Output of a DFT surrogate for possibly hypothetical materials (not calculations):

Within ML-r2SCAN with HSE06 band edges, Ga on Ge's site in GePoO4 [I41/a] (remark: further charges may be stable) is found to have a transition level ε(-/0) measured from the VBM of 0.51 eV.
Sulfur on the manganese site in Mn₃Se₂S [No. 9] was studied in ML-DD-RSH-CAM (remark: further charges may be stable), where its transition level ε(-/0) measured from the VBM equals 2.05 eV.
Ag vacancy in Ag2InAlTe4 [I-4] was studied in ML-HSE06 hybrid DFT (remark: further charges may be stable), where its transition level ε(-/0) measured from the VBM equals 0.04 eV.
A niobium dopant on a titanium site in BaMg₃TiN₄ [No. 8] was studied in ML-HSE06 hybrid DFT (remark: further charges may be stable), where its transition level ε(-/0) measured from the VBM equals 3.27 eV.
Al vacancy in Ga4AlSb5 [R3m] was studied in ML-r2SCAN+rVV10 with HSE06 band edges (remark: further charges may be stable), where its transition level ε(-/0) measured from the VBM equals 0.01 eV.
An iron dopant on a silicon site in SrY₂Si₃O₁₀ [No. 2] was studied in ML-HSE06 hybrid DFT (remark: further charges may be stable), where its transition level ε(-/0) measured from the VBM equals 1.80 eV.
Within ML-HSE06 hybrid DFT, Mg vacancy in MgCuP [Pnma] (remark: further charges may be stable) is found to have a transition level ε(-/0) measured from the VBM of 0.02 eV.
Within ML-DD-RSH-CAM, a vanadium dopant on a titanium site in titanium orthosilicate [No. 65] (remark: further charges may be stable) is found to have a transition level ε(-/0) measured from the VBM of 2.37 eV.